Predictions of a model fitted to DFT for real and hypothetical materials (not calculations)

At the ML-r2SCAN meta-GGA level, Cu5 Ge1(2-11) (space group P-1, no. 2) shows a surface energy of 1.2 J/m2.
According to ML-r2SCAN meta-GGA, As3 Mn1 Nb2 Rh2(100) (space group P4mm, no. 99) has a surface energy of 1.3 J/m2.